Wherever a method is named below, the value is a machine-learned estimate of what it would give, not a calculation or measurement. Some random noise has been added.

We consider the As_O substitutional defect as a nearest neighbour of a vacancy left by a missing Ga atom in InGaZnO4 (P2/m), for which the ML-predicted HSE06 defect binding energy (pair and separate parts all uncharged, positive means bound) is about 6.3 eV.
Question: For an interface between RhSn and Si(111) containing the Hf_i defect (remark: an idealized interface), what is the minimum segregation energy (interface minus semiconductor interior, at the most favourable site) in ML-predicted r2SCAN? Answer: -3.0 eV.
[ML-predicted r2SCAN] The segregation energy (final minus initial energy as the dopant leaves the semiconductor interior for the best interface site) for one B atom in place of a host Si atom at the boundary between SiGe(001) and a film of MnSi (remark: an idealized interface) is about -0.5 eV.
Within the ML-predicted r2SCAN approximation, the work of separation (relaxed separated slabs minus the joined interface, per unit area, with the impurity on its preferred side) for the Cu(001)/ruthenium diboride-type RuB2(110) interface with a sheet density of 1.1e15 O atoms per cm² (remark: not checked against measurements) takes the value 1.3 J/m².
The ML-predicted r2SCAN functional places the relaxed work of separation for the Cr(110)/Ta-ended TaN(0001) (tungsten carbide structure) interface with 0.17 ML of P (remark: not checked against measurements) at 5.1 J/m2.
